Neural-network predictions for possibly hypothetical materials (not first-principles results)

Calculations on MnF$_4$ (P2$_1$/c) (absolute temperature 300 K) with ML-r2SCAN+U+rVV10 yield a lattice thermal conductivity without isotope scattering of 2.41 W/m-K.
Calculations on chalcopyrite MgGeSb$_2$ (temperature: 300) with ML-DFT (r2SCAN) yield an isotropic average of the lattice thermal conductivity tensor at room temperature without isotopic disorder (phonon Boltzmann equation, r2SCAN meta-GGA) of 9.0 W/m-K.
Calculations on In2Al3As5 (Cmc21) (temperature: 300) with ML-r2SCAN+rVV10 yield an isotropic average of the lattice thermal conductivity tensor at room temperature without isotopic disorder (phonon Boltzmann equation, r2SCAN meta-GGA) of 15.7 W/m-K.
With ML-DFT (r2SCAN), we obtain for PbSn(BO$_3$)$_2$ (R$\bar{3}$) (temperature: 300) an isotropic average of the lattice thermal conductivity tensor at room temperature without isotopic disorder (phonon Boltzmann equation, r2SCAN meta-GGA) of 4.2 W/m-K.
With ML-DFT (r2SCAN), we obtain for CaLaO$_3$ (R3) (absolute temperature 300 K) a lattice thermal conductivity without isotope scattering of 3.7 W/m-K.
With ML-r2SCAN+U, we obtain for VCu$_2$Si$_2$PO$_{12}$ (I4/mmm) (absolute temperature 300 K) a lattice thermal conductivity without isotope scattering of 6.3 W/m-K.
Calculations on Mg$_2$NbN$_3$ (Imm2) (temperature: 300) with ML-DFT (r2SCAN) yield an isotropic average of the lattice thermal conductivity tensor at room temperature without isotopic disorder (phonon Boltzmann equation, r2SCAN meta-GGA) of 31.4 W/m-K.
Calculations on RbKCdGeTe$_4$ (C2/c) (temperature: 300) with ML-DFT (r2SCAN) yield an isotropic average of the lattice thermal conductivity tensor at room temperature without isotopic disorder (phonon Boltzmann equation, r2SCAN meta-GGA) of 0.286 W/m-K.
Calculations on ZrTiIr$_2$As$_2$ (Pm) with ML-DFT (r2SCAN) yield an isotropic average of the lattice thermal conductivity tensor at room temperature without isotopic disorder (phonon Boltzmann equation, r2SCAN meta-GGA) of 13.0 W/m-K.
With ML-r2SCAN+rVV10, we obtain for ordered Mg$_{0.8}$Cd$_{0.2}$S (I$\bar{4}$) (temperature: 300) an isotropic average of the lattice thermal conductivity tensor at room temperature without isotopic disorder (phonon Boltzmann equation, r2SCAN meta-GGA) of 10.2 W/m-K.
With ML-r2SCAN+rVV10, we obtain for LiGaTe2 (F-43m) an isotropic average of the lattice thermal conductivity tensor at room temperature without isotopic disorder (phonon Boltzmann equation, r2SCAN meta-GGA) of 6.4 W/m-K.
Calculations on Na3VS4 (P-43m) with ML-DFT (r2SCAN) yield an isotropic average of the lattice thermal conductivity tensor at room temperature without isotopic disorder (phonon Boltzmann equation, r2SCAN meta-GGA) of 0.79 W/m-K.
With ML-DFT (r2SCAN), we obtain for LuZrO$_4$ (C2/c) (absolute temperature 300 K) a lattice thermal conductivity without isotope scattering of 6.5 W/m-K.
With ML-DFT (r2SCAN), we obtain for Sr$_{11}$MnB$_6$N$_{14}$ (P1) (temperature: 300) an isotropic average of the lattice thermal conductivity tensor at room temperature without isotopic disorder (phonon Boltzmann equation, r2SCAN meta-GGA) of 1.79 W/m-K.
Calculations on BaAl2Te4 (P-1) (at 300 K) with ML-r2SCAN+rVV10 yield a lattice thermal conductivity without isotope scattering of 1.05 W/m-K.
With ML-DFT (r2SCAN), we obtain for Hf$_2$Zn$_9$Cd$_3$O$_{16}$ (Fm$\bar{3}$m) (absolute temperature 300 K) a lattice thermal conductivity without isotope scattering of 2.90 W/m-K.
With ML-r2SCAN+U, we obtain for VSiF$_6$ (R$\bar{3}$) (absolute temperature 300 K) a lattice thermal conductivity without isotope scattering of 8.8 W/m-K.
With ML-DFT (r2SCAN), we obtain for Pd$_2$GeO$_6$ (C2/m) (absolute temperature 300 K) a lattice thermal conductivity without isotope scattering of 72 W/m-K.
With ML-DFT (r2SCAN), we obtain for Y$_2$Ni(SO$_4$)$_2$(TeO$_3$)$_2$ (P$\bar{1}$) (absolute temperature 300 K) a lattice thermal conductivity without isotope scattering of 1.71 W/m-K.
Calculations on Ti2N2S (P63/mmc) with ML-DFT (r2SCAN) yield an isotropic average of the lattice thermal conductivity tensor at room temperature without isotopic disorder (phonon Boltzmann equation, r2SCAN meta-GGA) of 16.3 W/m-K.
With ML-DFT (r2SCAN), we obtain for CaIr$_2$O$_4$ (P$\bar{1}$) (temperature: 300) an isotropic average of the lattice thermal conductivity tensor at room temperature without isotopic disorder (phonon Boltzmann equation, r2SCAN meta-GGA) of 17.9 W/m-K.
With ML-DFT (r2SCAN), we obtain for Ba$_3$ZrZn$_7$Ge$_2$PdO$_{25}$ (P$\bar{1}$) (absolute temperature 300 K) a lattice thermal conductivity without isotope scattering of 2.25 W/m-K.
Calculations on FeTi$_2$SbO$_8$ (C2/m) (absolute temperature 300 K) with ML-r2SCAN+U yield a lattice thermal conductivity without isotope scattering of 9.9 W/m-K.
With ML-DFT (r2SCAN), we obtain for Y$_{17}$Zr$_6$TiO$_{36}$ (P1) (absolute temperature 300 K) a lattice thermal conductivity without isotope scattering of 5.8 W/m-K.